Estimated by a model fitted to DFT

tetragonal As2 Ga1 In1 (space group P-4m2, no. 115), Ti hopping between interstitial positions, ordered zinc-blende, q = +4; ML-DFT-HSE06; migration barrier: 1.6 eV
cubic boron arsenide (space group F-43m, no. 216), diffusion of the Li_B-V_B complex, zinc-blende, q = +1; ML-estimated DFT-r2SCAN; migration barrier: 3.02 eV